Estimates, from a fitted model

# ML-estimated formation enthalpy [eV per atom]; ML-estimated bulk modulus [GPa]
SrCu₂ is -0.06 48.9
HfMg₂ is -0.01 64
Y₅Cu₂ is -0.17 49.2
Ba6Nb2O11 (space group P1) is -3.12 79
MnSiO₄ is -2.41 82
AuB is 0.19 156
Ag₄Sn₃Pd₂Cl₁₄ is -0.90 21.3
CaPb0.98Ba0.02F6 is -2.86 7.3
trigonal potassium hexachloroplumbate(IV) (space group No. 150) is -1.51 13.0
Ga₂Fe is -0.16 125
Mo₃PO₉ is -2.14 121
MgFe₂ is 0.02 101
Ni5Sn2 is -0.23 162
Rb₃Nb₉Fe₂O₂₇ is -2.67 107
ErFeS₃ is -1.45 76
Gd2MnGe2Se2O12 is -2.16 83
PrAs₂IO₉ is -1.77 61
Ge₂Pd is -0.34 118
Ba0.7K0.3O2 is -1.86 55
CuAs2F12 is -2.14 17.0
auric iodide is -0.06 13.0
cubic lanthanum(II) fluoride (space group No. 225) is -3.93 83
TaS6 is -0.53 19.9
hexagonal Ba₃O₉S₂ (space group No. 194) is -2.66 60